Estimates for ideal, clean interfaces

We ran ML-r2SCAN+rVV10 on Al(100) [Fm-3m] on a NiSi(001) [Pnma] substrate and found that its ideal work of separation (W_sep) is 2.5 J m-2.
When HoAs(100) [Fm-3m] on a NbP(001) [I41md] substrate is calculated with ML-r2SCAN+rVV10, the ideal work of separation (W_sep) is 2.5 J m-2.
We ran ML-r2SCAN+rVV10 on Pm-3m Cu3Au(111) on I4/mmm In(101) and found that its ideal work of separation (W_sep) is 1.8 J m-2.
When P4/mmm FeNi(001) on P4/mbm V3B2(201) is calculated with ML-r2SCAN+rVV10, the ideal work of separation (W_sep) is 5.3 J m-2.
When P-6m2 MoP(10-10) on R-3m Ba3Nb2O8(0001) is calculated with ML-r2SCAN+rVV10 (remark: this method failed a lab check: work of separation), the ideal work of separation (W_sep) is 0.4 J m-2.
When C2/m TiO(20-1) on Im-3m Mo(100) is calculated with ML-r2SCAN+rVV10, the ideal work of separation (W_sep) is 3.1 J m-2.
When KO(010) [Cmce] on a CsAgO(100) [I4/m] substrate is calculated with ML-r2SCAN+rVV10, the ideal work of separation (W_sep) is 0.5 J m-2.
When Nb6C5(021) [C2/m] on a Fe(110) [Im-3m] substrate is calculated with ML-r2SCAN+rVV10, the ideal work of separation (W_sep) is 3.2 J m-2.
When ZrTe(10-10) [P-6m2] on a CoPt(001) [P4/mmm] substrate is calculated with ML-r2SCAN+rVV10, the ideal work of separation (W_sep) is 2.2 J m-2.
When Ta3Al2C(100) [P4132] on an In(101) [I4/mmm] substrate is calculated with ML-r2SCAN+rVV10, the ideal work of separation (W_sep) is 2.4 J m-2.
We ran ML-r2SCAN+rVV10 on PbTe(111) [Fm-3m] on a Sr3P2O8(0001) [R-3m] substrate and found that its ideal work of separation (W_sep) is 0.4 J m-2.
We ran ML-r2SCAN+rVV10 on P42/mnm TaO2(110) on P6/mmm NbAu2(10-10) and found that its ideal work of separation (W_sep) is 3.1 J m-2.
We ran ML-r2SCAN+rVV10 on ZrTe5(010) [Cmcm] on a LaH2(111) [Fm-3m] substrate and found that its ideal work of separation (W_sep) is 1.4 J m-2.
When VH2(111) [Fm-3m] on a Ba2ZrS4(001) [I4/mmm] substrate is calculated with ML-r2SCAN+rVV10 (remark: this method failed a lab check: work of separation), the ideal work of separation (W_sep) is 0.6 J m-2.
We ran ML-r2SCAN+rVV10 on Nb3Te4(10-10) [P63/m] on a NbFeSb(110) [F-43m] substrate (remark: this method failed a lab check: work of separation) and found that its ideal work of separation (W_sep) is 1.6 J m-2.
When MnPt(101) [P4/mmm] on a ZrIr3(111) [Pm-3m] substrate is calculated with ML-r2SCAN+rVV10, the ideal work of separation (W_sep) is 4.7 J m-2.
We ran ML-r2SCAN+rVV10 on Na(100) [Im-3m] on a Ti(10-11) [P63/mmc] substrate and found that its ideal work of separation (W_sep) is 1.1 J m-2.
We ran ML-r2SCAN+rVV10 on the interface between CuPd(110) and Ca-terminated CaTiO3(010) (orthorhombic perovskite structure) (remark: this method failed a lab check: a work of adhesion's change between two substrates) and found that its separation work is 1.1 J m-2.
When YGe(001) [Cmcm] on an AgGaSe2(110) [I-42d] substrate is calculated with ML-r2SCAN+rVV10 (remark: this method failed a lab check: work of separation), the ideal work of separation (W_sep) is 1.6 J m-2.
When TiGa3(101) [I4/mmm] on a CsGeI3(11-20) [R3m] substrate is calculated with ML-r2SCAN+rVV10 (remark: this method failed a lab check: work of separation), the ideal work of separation (W_sep) is 0.9 J m-2.
We ran ML-r2SCAN+rVV10 on InBi(001) [P4/nmm] on a KAlF4(001) [P4/mbm] substrate (remark: this method failed a lab check: work of separation) and found that its ideal work of separation (W_sep) is 0.2 J m-2.
When Ni(100) [Fm-3m] on a VB(001) [Cmcm] substrate is calculated with ML-r2SCAN+rVV10, the ideal work of separation (W_sep) is 5 J m-2.
When NaF(100) [Fm-3m] on a LaSF(101) [P4/nmm] substrate is calculated with ML-r2SCAN+rVV10, the ideal work of separation (W_sep) is 0.3 J m-2.
When TiH2(101) [I4/mmm] on a KCl(100) [Fm-3m] substrate is calculated with ML-r2SCAN+rVV10 (remark: this method failed a lab check: work of separation), the ideal work of separation (W_sep) is 0.2 J m-2.